Crystal	Space group	Case	Functional	Remark	Result
crystalline ZrNbC$_2$/a-Al$_2$O$_3$, interfacial oxygen 2 nm⁻²	-	-	ML-r2SCAN meta-GGA	a learned potential made the glass; this method failed a lab check	effective work function (EWF) 5.21 eV
Zr$_2$AlN	No. 166	-	ML-r2SCAN meta-GGA	-	bulk modulus 145 GPa
GeTa(PO$_4$)$_3$	No. 161	-	ML-HSE06 hybrid DFT	-	electronic dielectric constant 2.78
SrCPH$_6$Cl$_3$	No. 6	-	ML-r2SCAN meta-GGA	-	valence-band hole effective mass 2.89 m_e
amorphous (SiO$_2$)$_{0.985}$(Al$_2$O$_3$)$_{0.015}$	-	-	ML-r2SCAN meta-GGA	a learned potential made the glass	predicted bandgap energy with band tails included 5.24 eV
Cu$_3$Au(100) (Pm-3m) covered by Cu(100) (Fm-3m)	-	-	ML-r2SCAN+rVV10	this method failed a lab check	work of separation (WoS) 3.53 J m-2
Ni(111) (Fm-3m) covered by MoP(0001) (P-6m2)	-	-	ML-r2SCAN+rVV10	this method failed a lab check	work of separation (WoS) 5.01 J m-2
Ga3O3(VO4)	R3m	neutral O vacancy, O-rich	ML-r2SCAN meta-GGA	-	ΔE$_f$ 4.51 eV